Learned estimates of DFT results for materials that may not exist (not simulated directly)

ML-r2SCAN run on alumina/crystalline Ir₃WC₄ interface, with 2 interfacial O atoms per nm² (remark: a learned potential made the glass) finished: unrelaxed work of separation = 2.1 J/m²